- Fr2H2Se [C2/c, No. 15]: ML-r²SCAN isotopically pure average lattice thermal conductivity at 300 K (r2SCAN, BTE) 0.63 W/mK
- Li4Fe4S3O3 [P21/c, No. 14], temperature: 300: ML-r²SCAN isotopically pure average lattice thermal conductivity at 300 K (r2SCAN, BTE) 2.64 W/mK
- KLi3V4O12 [P-1, No. 2], T = 300 K: ML-r²SCAN isotopically pure lattice thermal conductivity 1.41 W/mK
- FeV(PO4)2F2 [P-1, No. 2], T = 300 K: ML-r²SCAN isotopically pure lattice thermal conductivity 5.8 W/mK